Machine-learning estimates, not calculations

[ML-predicted HSE06] 4H-SiC, extra O atom between lattice sites as a nearest neighbour of an interstitial Cr atom (remark: shallow levels aren't counted): +2/+1 ionization level above the VBM = 1.18 eV